A fitted model's guesses for materials that may not exist (not calculations):

CaSr2Al2Sn2 (P4/mmm) was studied in ML-DFT-r2SCAN, where its free-carrier plasma energy without interband screening equals 2.5 eV.